# Surrogate-model predictions for materials that may not exist

Compound & Symmetry & Method & Remark & Result \\
\hline
CeCu5Sn & P6_3/mmc & ML-r2SCAN & - & E_form -0.20 eV/atom \\
two-layer Ta2Pd3S5 slab & - & ML-r2SCAN+rVV10 & this method failed a lab check & energy per unit area required to separate the layers 0.381 J/m² \\